* amorphous SiO2/HfO2 gate stack with 75% Nd–25% Lu oxide dipole layer: ML-r2SCAN (remark: a learned potential made the glass; this method failed a lab check; the HfO2 is largely crystalline) Vth shift -0.50 V